# Surrogate-model predictions for real and hypothetical materials

With ML-r²SCAN, we obtain for Sr₆Ta₃Si₆Pd₂Ru₁₅Pt (No. 8) a VLT (10 nm film) of 23.6 %.
Calculations on Sn₈ON₂ (No. 12) with ML-r²SCAN yield a VLT (10 nm film) of 22.2 %.
Calculations on Mg₃ZrPt₂ (No. 107) with ML-r²SCAN yield a VLT (10 nm film) of 26.4 %.
With ML-r²SCAN, we obtain for MoCoP (No. 189) a VLT (10 nm film) of 18.4 %.